Approximate values: calculated results with some random noise added.

Checked the approximate DFT-r2SCAN transition level above valence band (0/-1) for a defect pair of a Ga-on-As antisite defect and Te at the As position (Ga_As–Te_As) in GaAs and got about 0.60 eV.
The predicted transition level above valence band (+1/0) for Ca on Al's site next to Li on Al's site in wurtzite AlN (P63mc) (remark: the host may rearrange around Ca_Al–Li_Al(+1)), using approximate DFT-HSE06, is 0.47 eV.
Evaluating the transition level above valence band (0/-2) for a defect pair of N at the O position and an interstitial Cu atom (N_O–Cu_i) in corundum (Al2O3) (remark: the host may rearrange around N_O–Cu_i(-2)) with approximate DFT-r2SCAN gives 6.98 eV.
What does approximate DFT-HSE06 give for the transition level above valence band (+2/+1) of a defect pair of F at the O position and La at the Zr position (F_O–La_Zr) in m-ZrO2 (remark: the host may rearrange around F_O–La_Zr(+2))? about 0.8 eV.
Next is a defect pair of Y at the Zr position and an O-site vacancy (Y_Zr–V_O) in ZrHfO4 (Pc, an ordered alloy), where approximate DFT-HSE06 puts the transition level above valence band (+1/0) at 4.32 eV.
Question: For a defect pair of Ba at the Hf position and Zr at the Hf position (Ba_Hf–Zr_Hf) in monoclinic HfO2 (remark: the host may rearrange around Ba_Hf–Zr_Hf(0)), what is the transition level above valence band (0/-2) in approximate DFT-r2SCAN? Answer: about 0.55 eV.
